A fitted model's guesses for real and hypothetical materials:

When a CsC6O3PH2Br2(010) slab [P-1, #2] (from the bulk band edges) is calculated with ML-DFT-HSE06, the IP is 6.08 eV.
When the (11-1) surface of SmWN3 [C2/c] (from the bulk band edges) is calculated with ML-DFT-r2SCAN (remark: 4f levels left out), the IP is 4.83 eV.
When a KInF4(001) slab [Cmcm, #63] (from the bulk band edges) is calculated with ML-DFT-HSE06, the IP is 10.10 eV.
We ran ML-DFT-HSE06 on a stannite-type Cu2CoSnS4(110) slab (from the bulk band edges) and found that its IP is 6.16 eV.
We ran ML-DFT-HSE06 on a CaSnO3(011) slab [Imma, #74] (from the bulk band edges) and found that its IP is 7.01 eV.
We ran ML-DFT-HSE06 on a Ca2SiO4(010) slab [Pbam, #55] (from the bulk band edges) and found that its IP is 5.09 eV.
We ran ML-DFT-HSE06 on the (001) surface of SrC2(P2O7)2 [P-1] (from the bulk band edges) and found that its IP is 9.21 eV.
When a Ra4SnSe5(100) slab [I4, #79] (from the bulk band edges) is calculated with ML-DFT-HSE06, the IP is 4.53 eV.